Crystal & Symmetry & Case & Functional & Remark & Result \\
\hline
BiGeSbSe glass (atomic ratio Bi:Ge:Sb:Se = 12:11:46:31) & - & - & ML-r²SCAN+rVV10 & a learned potential made the glass & formation energy -0.05 eV/atom \\
Mg$_{13}$InO$_{7}$Fe$_{7}$ & P1, triclinic & - & ML-HSEsol & - & energy of formation -1.23 eV/atom \\
Sc$_{9}$CrGa$_{3}$Ru$_{3}$O$_{24}$ & P3, trigonal & (10$\bar{1}$1) slab & ML-r²SCAN+U+rVV10 & - & ionization energy 4.64 eV \\
SbTe3As & P63 & - & ML-r²SCAN & without LO-TO splitting & top optical phonon 201 cm-1 \\
ML ZrSe$_{3}$ on a ZrN(100) electrode & - & - & ML-r²SCAN+rVV10 with HSE06 band edges & this method failed a lab check & electron barrier 0.29 eV \\
Rb$_{5}$Ca$_{3}$Ta$_{2}$N$_{35}$ & P1, triclinic & - & ML-r²SCAN & - & electronic permittivity 2.95 \\
HoGaBr$_{6}$ & P2$_{1}$/c, monoclinic & T/K = 300 & ML-r²SCAN+rVV10 & - & isotopically pure lattice thermal conductivity 0.38 W/(m K) \\
amorphous Si70Ga18Al12 oxide & - & - & ML-r²SCAN+rVV10 & a learned potential made the glass & Young's modulus 69 GPa \\
PrTh$_{3}$ & Pm$\bar{3}$m, cubic & - & ML-r²SCAN & 4f levels left out & estimated band gap 0.00 eV \\
KBa$_{2}$In$_{5}$Pd$_{3}$Au$_{3}$ & Pnma, orthorhombic & - & ML-r²SCAN & - & shear modulus 18.1 GPa \\
IrIn & Pm$\bar{3}$m, cubic & In–Ir exchange defect, charge: 0 & ML-r²SCAN & - & energy to exchange two nearby atoms 2.39 eV \\
KTa$_{0.25}$Nb$_{0.75}$O$_{3}$/PbTi$_{0.5}$Ge$_{0.5}$O$_{3}$ heterojunction, strained to AgSbO$_{3}$ (001) & - & - & an ML model of a dielectric-dependent hybrid + spin-orbit coupling & this method failed a lab check & hole barrier from the first layer into the second -1.03 eV \\